According to ML-r2SCAN+rVV10, Li2PO2S (space group No. 12) has a ΔE(VB1–VB2) of 0.369 eV.

According to ML-HSE06 + SOC, the InAlAs (In content 93.75%)–AlGaSb (Al content 37.5%) heterointerface, pseudomorphic on InAs(001) has an estimated band gap of the first layer of 0.398 eV.

At the ML-r²SCAN level, Hf3AuZn2 (space group P4/mmm) shows an elastic stiffness constant C13 of 122 GPa.

According to ML-r2SCAN with HSE06 band edges, a Re/ZnO(0001) Schottky contact (remark: this method failed a lab check) has a barrier height ΦBp of 2.68 eV.

At the ML-r²SCAN level, Y9In5Pt4 (space group No. 123) shows an ε2^inter(1 eV) of 31.5.

According to ML-r2SCAN+rVV10, P10H8Br2CuAs2 (space group No. 15) has an energy offset of the next same-spin conduction band of 0.03 eV.

At the ML-r²SCAN level, the (311) surface of CaY2S4 (space group Fd-3m) (from the bulk band edges) shows an electron affinity (EA) of 2.91 eV.

According to ML-r2SCAN+rVV10, SrAu2BiAs (space group No. 129) has an elastic stiffness constant C12 of 61 GPa.